Machine-learning estimates, not calculations

monoclinic HfO2, Nb_Hf-Mn_Hf complex / ML-estimated HSE06 / binding energy (positive if they attract) (Mn_Hf(-2) + Nb_Hf(+1) → Mn_Hf–Nb_Hf(-1)) 0.71 eV
monoclinic Ga2O3, Cl_O-B_Ga complex / ML-estimated HSE06 / binding energy (positive if they attract) (between neutral defects) 0.84 eV
α-Al2O3 (R-3c), Be on Al's site next to a vacancy of Al / ML-estimated HSE06 (remark: shallow levels aren't counted) / transition level above valence band (+2/+1) 0.7 eV